Estimated by a model fitted to DFT

{"formula": "Pm-3m VTc(111) on top of I4/mmm Bi2O2Se(103)", "xc": "estimated r2SCAN+rVV10", "remark": "this method failed a lab check: work of separation", "work of separation [J/m²]": 2.6}
{"formula": "P42/mnm MoO2(100) on top of Fm-3m Al(110)", "xc": "estimated r2SCAN+rVV10", "work of separation [J/m²]": 1.83}
{"formula": "P-3m1 ZrSe2(0001) on P63/mmc K3Sb(0001)", "xc": "estimated r2SCAN+rVV10", "work of separation [J/m²]": 0.57}
{"formula": "Fd-3m HfW2(111) on top of P63/mmc Ta4AlC3(0001)", "xc": "estimated r2SCAN+rVV10", "work of separation [J/m²]": 6.42}
{"formula": "I4/m Ti4O5(100) on top of Im-3m W(100)", "xc": "estimated r2SCAN+rVV10", "work of separation [J/m²]": 3.9}
{"formula": "Fm-3m Pb(111) on top of Pm-3m VRh3(111)", "xc": "estimated r2SCAN+rVV10", "work of separation [J/m²]": 2.6}
{"formula": "Os(0001) on Ti-ended CaTiO3(010) (orthorhombic perovskite structure)", "xc": "estimated r2SCAN+rVV10", "remark": "this method failed a lab check: a work of adhesion's change between two substrates", "work of separation [J/m²]": 1.67}
{"formula": "Pm-3m HoTl(111) on P6/mmm ZrB2(10-11)", "xc": "estimated r2SCAN+rVV10", "work of separation [J/m²]": 2.57}
{"formula": "I4/mmm In(001) on top of I4/m Zr5Te4(100)", "xc": "estimated r2SCAN+rVV10", "work of separation [J/m²]": 1.1}
{"formula": "Fm-3m Xe(111) on top of R-3m RbSmS2(0001)", "xc": "estimated r2SCAN+rVV10", "work of separation [J/m²]": 0.12}
{"formula": "P21/m V2O5(001) on top of Pnma TcP3(100)", "xc": "estimated r2SCAN+rVV10", "work of separation [J/m²]": 0.8}
{"formula": "P4132 Nb3Al2C(110) on top of I4/mcm Ta5Ge3(110)", "xc": "estimated r2SCAN+rVV10", "work of separation [J/m²]": 4.4}